| formula | theory | remark | unrelaxed work of separation [J m⁻²] |
|---|---|---|---|
| Hf<sub>3</sub>Pt gate on amorphous HfSiO<sub>4</sub> | ML-r2SCAN meta-GGA | a learned potential made the glass | 2.9 |